orthorhombic AuSn4(010)/orthorhombic zinc monoantimonide (010) interface
functional: ML-r²SCAN+rVV10 with HSE06 band edges
remark: this method failed a lab check
Schottky barrier height for electrons: 0.59 eV

rhombohedral nickel(II) sulfide (10-11)/silicon carbide (110) (F-43m) interface
functional: ML-r²SCAN+rVV10 with HSE06 band edges
remark: this method failed a lab check
Schottky barrier height for electrons: 0.61 eV

orthorhombic vanadium monoboride (111)/hexagonal lithium peroxide (10-10) interface
functional: ML-r²SCAN+rVV10 with HSE06 band edges
remark: this method failed a lab check
Schottky barrier height for electrons: 2.58 eV

B2 PrMg(100)/orthorhombic distrontium silicide (100) interface, fit 2
functional: ML-r²SCAN+rVV10 with HSE06 band edges
remark: this method failed a lab check; 4f levels left out
Schottky barrier height for electrons: 0.04 eV

WC-type molybdenum phosphide (0001)/trirutile magnesium bismuthate (110) interface
functional: ML-r²SCAN+rVV10 with HSE06 band edges
remark: this method failed a lab check
Schottky barrier height for electrons: -1.03 eV

Fd-3m ZrMo2(110) on Pnma GeSe(100)
functional: ML-r²SCAN+rVV10 with HSE06 band edges
remark: this method failed a lab check
Schottky barrier height for electrons: 0.41 eV

tetragonal Ta2Se(001)/trigonal tin disulfide (0001) interface
functional: ML-r²SCAN+rVV10 with HSE06 band edges
remark: this method failed a lab check
Schottky barrier height for electrons: 0.13 eV

tetragonal molybdenum dioxide (100)/trigonal silica(01-11) interface
functional: ML-r²SCAN+rVV10 with HSE06 band edges
remark: this method failed a lab check
Schottky barrier height for electrons: 4.27 eV

orthorhombic Cu3Sn(100)/monoclinic HgCdO2(100) interface
functional: ML-r²SCAN+rVV10 with HSE06 band edges
remark: this method failed a lab check
Schottky barrier height for electrons: 0.08 eV

I4/mmm Pt2Si(101) on Pnnm FeAs2(101)
functional: ML-r²SCAN+rVV10 with HSE06 band edges
remark: this method failed a lab check
Schottky barrier height for electrons: 0.78 eV

AlB2-type ytterbium disilicide (11-21)/cubic lithium selenide (111) interface, fit 2
functional: ML-r²SCAN+rVV10 with HSE06 band edges
remark: this method failed a lab check
Schottky barrier height for electrons: 1.76 eV

tetragonal niobium arsenide (101)/α-B6O(10-11) interface
functional: ML-r²SCAN+rVV10 with HSE06 band edges
remark: this method failed a lab check
Schottky barrier height for electrons: 1.18 eV